# Surrogate-model predictions for possibly hypothetical materials (not calculations)

Within ML-DFT-r2SCAN, GePd<sub>5</sub> in P4/mmm, #123 is found to have an electrical resistivity at 300 K of 13 uOhm cm.
Within ML-DFT-r2SCAN, Al2CuPt in P63/mmc is found to have an electrical resistivity at 300 K of 8 uOhm cm.
PdB in Pm-3m was studied in ML-DFT-r2SCAN, where its electrical resistivity at 300 K equals 19 uOhm cm.
Within ML-PBEsol + spin-orbit coupling, Hf2Zn in Cmc21 is found to have an electrical resistivity at 300 K of 71 uOhm cm.